amorphous Ta77Zr23 oxide / ML-r2SCAN+rVV10 (remark: a learned potential made the glass) / tensile modulus: 99 GPa
TaWSe4(10-11) surface [P-6m2, #187] / ML-r2SCAN+rVV10 / electron work function: 5.14 eV
Ca3V3Bi6Pd25 [P4_2/mnm, #136] / ML-DFT-r2SCAN / Drude plasma frequency: 2.31 eV
Ag4SeF2 [Fdd2, #43] / ML-DFT-r2SCAN / K0: 57 GPa
amorphous Ge29Te11Se60 / an ML model of a learned potential / specific mass: 4.17 g/cm^3
weberite Cd2Sb2O7 / ML-DFT-r2SCAN / elastic shear modulus: 86 GPa
Re2P on cadmium telluride (110) / ML-r2SCAN with HSE06 band edges (remark: this method failed a lab check) / n-type Schottky barrier: 0.19 eV
K2(SH)(SeH) [Pm] / ML-DFT-r2SCAN / mh*: 2.04 m_e
Sm2ScCoNiSi3 [Cmc2_1, #36] / ML-DFT-r2SCAN / heat of formation: -0.79 eV/atom
Au(111) on SrO(110) (rock salt structure) / ML-r2SCAN+rVV10 with HSE06 band edges / n-type Schottky barrier: 2.49 eV
Mg2C [Fm-3m], B on C's site / ML-DFT-HSE06 (remark: further charges may be stable) / (0/−1) acceptor level above the valence band: 0.63 eV
MgHf2N3 [P-3m1, #164] / ML-DFT-r2SCAN / K0: 224 GPa
Ba0.5Ca0.5Zr0.75Ge0.25O3/PbSn0.75Ti0.25O3 on PrScO3(001) / an ML model of a dielectric-dependent hybrid+SOC (remark: this method failed a lab check) / valence band lineup (Ba0.5Ca0.5Zr0.75Ge0.25O3 measured from PbSn0.75Ti0.25O3): -1.07 eV
SrTi15C12O6 [P-31m, #162] / ML-DFT-r2SCAN / K0: 165 GPa
Zn3O2S [Pmc21] / ML-r2SCAN+rVV10 / elastic shear modulus: 35.8 GPa
In0.25Al0.75As0.375Sb0.625/AlP1−xSbx (x = 0.1875) heterojunction, strained to InP (001) / ML-HSE06+SOC (remark: this method failed a lab check) / conduction band lineup (AlP0.8125Sb0.1875 measured from In0.25Al0.75As0.375Sb0.625): -0.62 eV